Machine-learning estimates, not calculations

In on Si's site next to Mn on Si's site in beta-Si3N4 (space group P63/m) was studied in ML-DFT-HSE06, where its pair binding energy for In(Si)^{×} + Mn(Si)^{•} -> (In(Si)-Mn(Si))^{•} (> 0 is attractive) equals 0.42 eV.
Within estimated DFT-HSE06, a Ga substitutional on B next to a P substitutional on B in c-BN is found to have a pair binding energy for Ga(B)^{×} + P(B)^{••} -> (Ga(B)-P(B))^{••} (> 0 is attractive) of 0.01 eV.
An As substitutional on Si next to a P substitutional on O in α-quartz SiO2 was studied in surrogate DFT-HSE06, where its pair binding energy for As(Si)^{•} + P(O)^{•} -> (As(Si)-P(O))^{••} (> 0 is attractive) equals 0.43 eV.
F on O's site next to W on In's site in InGaZnO4 (space group P2/m) (an ordered alloy) was studied in ML-predicted DFT-HSE06, where its pair binding energy for neutral pair from neutral constituents (> 0 is attractive) equals -0.35 eV.
Within ML-DFT-HSE06, a N substitutional on O next to a Na substitutional on Sc in cubic Sc2O3 (space group Ia-3, No. 206) is found to have a pair binding energy for neutral pair from neutral constituents (> 0 is attractive) of 3.25 eV.
An Ag substitutional on Ga next to a Ti substitutional on Ga in beta-Ga2O3 was studied in surrogate DFT-HSE06, where its pair binding energy for Ag(Ga)^{×} + Ti(Ga)^{•} -> (Ag(Ga)-Ti(Ga))^{•} (> 0 is attractive) equals 0.29 eV.
Within surrogate DFT-HSE06, a Fe substitutional on Al next to interstitial O in alpha-Al2O3 (space group R-3c, No. 167) is found to have a pair binding energy for Fermi energy at mid-gap (> 0 is attractive) of 0.63 eV.
C on Zr's site next to Lu on Zr's site in HfZrO4 (space group Pc) (an ordered alloy) was studied in ML-DFT-HSE06, where its pair binding energy for C(Zr)′′ + Lu(Zr)′ -> (C(Zr)-Lu(Zr))′′′ (> 0 is attractive) equals 0.02 eV.
A B monovacancy next to a Fe interstitial defect in zincblende BAs was studied in ML-estimated DFT-HSE06, where its pair binding energy for neutral pair from neutral constituents (> 0 is attractive) equals 2.85 eV.
An I substitutional on O next to a Si substitutional on O in A-La2O3 was studied in ML-DFT-HSE06, where its pair binding energy for neutral pair from neutral constituents (> 0 is attractive) equals 2.39 eV.
A Ga substitutional on O next to a K interstitial defect in Mg1 O1 was studied in ML-predicted DFT-HSE06, where its pair binding energy for Fermi energy at the valence band edge (> 0 is attractive) equals -1.33 eV.
Al on Ge's site next to Ti on Ge's site in diamond-cubic Ge (space group Fd-3m) was studied in surrogate DFT-HSE06, where its pair binding energy for Fermi energy at the valence band edge (> 0 is attractive) equals -0.1 eV.
Within ML-DFT-HSE06, a Fe substitutional on Hf next to a Ti substitutional on Hf in m-HfO2 is found to have a pair binding energy for Fe(Hf)′′ + Ti(Hf)^{×} -> (Fe(Hf)-Ti(Hf))′′ (> 0 is attractive) of 0.21 eV.
Within ML-DFT-HSE06, a Ge substitutional on Al next to a Te substitutional on N in Al1 N1 is found to have a pair binding energy for Ge(Al)′ + Te(N)^{×} -> (Ge(Al)-Te(N))′ (> 0 is attractive) of 1.53 eV.
A Zn substitutional on Si next to a H interstitial defect in sinoite (Si2N2O) was studied in estimated DFT-HSE06, where its pair binding energy for Zn(Si)′ + H(i)^{•} -> (Zn(Si)-H(i))^{×} (> 0 is attractive) equals 1.7 eV.
Within ML-DFT-HSE06, S on O's site next to Sc on La's site in rhombohedral LaAlO3 (space group R-3c) is found to have a pair binding energy for S(O)^{••••••} + Sc(La)^{×} -> (S(O)-Sc(La))^{••••••} (> 0 is attractive) of 1.03 eV.
Within estimated DFT-HSE06, a Na substitutional on Ga next to a Co interstitial defect in CuAu-I ordered InGaAs2 (space group P-4m2, No. 115) (chemically ordered alloy) is found to have a pair binding energy for Na(Ga)′′ + Co(i)^{•} -> (Na(Ga)-Co(i))′ (> 0 is attractive) of 0.95 eV.
A C substitutional on O next to a Zr monovacancy in monoclinic ZrO2 (space group P21/c, No. 14) was studied in ML-predicted DFT-HSE06, where its pair binding energy for C(O)^{•••} + V(Zr)′′′′ -> (C(O)-V(Zr))′ (> 0 is attractive) equals 4.81 eV.
Within ML-predicted DFT-HSE06, substitutional Ag next to substitutional Bi in Si is found to have a pair binding energy for Fermi energy at the conduction band edge (> 0 is attractive) of 1.19 eV.
Within surrogate DFT-HSE06, a F substitutional on C next to an In substitutional on C in 4H-SiC is found to have a pair binding energy for F(C)^{•••} + In(C)^{×} -> (F(C)-In(C))^{•••} (> 0 is attractive) of 1.24 eV.
C on Ga's site next to N on As's site in zinc-blende GaAs (space group F-43m) was studied in ML-DFT-HSE06, where its pair binding energy for C(Ga)^{×} + N(As)^{×} -> (C(Ga)-N(As))^{×} (> 0 is attractive) equals 0.37 eV.
Ge on O's site next to a vacancy of Ge in rutile GeO2 (space group P42/mnm) was studied in ML-predicted DFT-HSE06, where its pair binding energy for Fermi energy at the conduction band edge (> 0 is attractive) equals 0.73 eV.
A Hf substitutional on Cd next to a Te monovacancy in Cd1 Te1 was studied in surrogate DFT-HSE06, where its pair binding energy for Hf(Cd)^{••} + V(Te)^{×} + e⁻ -> (Hf(Cd)-V(Te))^{•} (> 0 is attractive) equals 0.46 eV.
Within ML-DFT-HSE06, a Li substitutional on Zn next to a Cr interstitial defect in O1 Zn1 is found to have a pair binding energy for Li(Zn)′ + Cr(i)^{••} -> (Li(Zn)-Cr(i))^{•} (> 0 is attractive) of 1.78 eV.